# Approximate values from a learned model for materials that may not exist

Calculations on cubic hafnium oxide (110) on top of β-ZrMo₂O₈ (001) with ML-r²SCAN+rVV10 with HSE06 band edges yield a valence offset (film less substrate) of 1.04 eV.
With ML-r²SCAN+rVV10 with HSE06 band edges, we obtain for Fd-3m La2Zr2O7(110) on P-3m1 Ho2O2Se(0001) (remark: 4f levels left out) a valence offset (film less substrate) of -2.44 eV.
With ML-r²SCAN+rVV10 with HSE06 band edges, we obtain for orthorhombic AlInN₂ (010) [wurtzite (10-10)] on top of trigonal calcium magnesium nitride (0001) a valence offset (film less substrate) of -0.86 eV.
With ML-r²SCAN+rVV10 with HSE06 band edges, we obtain for cubic lithium bromide (100) on top of hexagonal InGaO₃ (112̄0), lattice match 2 a valence offset (film less substrate) of 0.67 eV.
Calculations on ferroelectric orthorhombic zirconia (110) on top of orthorhombic lanthanum yttrium oxide (001) with ML-r²SCAN+rVV10 with HSE06 band edges yield a valence offset (film less substrate) of -0.51 eV.
With ML-r²SCAN+rVV10 with HSE06 band edges, we obtain for orthorhombic antiperovskite Sr₃SiO (010) on top of tetragonal Ca₂ZnN₂ (001) a valence offset (film less substrate) of 1.09 eV.
With ML-r²SCAN+rVV10 with HSE06 band edges, we obtain for tetragonal AlInAs₂ (112) [zincblende (110)] on top of cubic gallium arsenide (100), lattice match 2 a valence offset (film less substrate) of -0.24 eV.
With ML-r²SCAN+rVV10 with HSE06 band edges, we obtain for tetragonal AgIn₅Se₈ (001) on top of orthorhombic Bi₂TeO₅ (100) a valence offset (film less substrate) of 0.47 eV.
Calculations on R-3m Sr2NBr(10-14) on P3221 SiO2(10-10) with ML-r²SCAN+rVV10 with HSE06 band edges yield a valence offset (film less substrate) of 3.89 eV.
Calculations on monoclinic zirconia (110) on top of tetragonal Cu₂ZnSiTe₄ (001) with ML-r²SCAN+rVV10 with HSE06 band edges yield a valence offset (film less substrate) of -3.08 eV.
Calculations on rhombohedral MgAl₂Se₄ (0001) on top of rhombohedral alumina (112̄3) with ML-r²SCAN+rVV10 with HSE06 band edges yield a valence offset (film less substrate) of 1.55 eV.
Calculations on rosiaite-type lead metaantimonate (101̄1) on top of cubic barium stannate (100) with ML-r²SCAN+rVV10 with HSE06 band edges yield a valence offset (film less substrate) of 0.66 eV.